A fitted model's guesses for known or invented materials.

[ML-r²SCAN+rVV10 with HSE06 band edges] Ti2AlC (0001) [P63/mmc]/barium hydride iodide (001) [P4/nmm] interface (remark: this method failed a lab check): electron barrier = 0.56 eV
[ML-r²SCAN+rVV10 with HSE06 band edges] bismuth (01-12) [R-3m]/zirconia (100) [P42/nmc] interface, coincidence cell 4 (remark: this method failed a lab check): electron barrier = 2.29 eV
[ML-r²SCAN+rVV10 with HSE06 band edges] Ti5Se4 (100) [I4/m]/Ag2GeS3 (100) [Cmc21] interface (remark: this method failed a lab check): electron barrier = 0.26 eV
[ML-r²SCAN+rVV10 with HSE06 band edges] Ti2GaN (0001) [P63/mmc]/strontium orthovanadate (0001) [R-3m] interface (remark: this method failed a lab check): electron barrier = 0.33 eV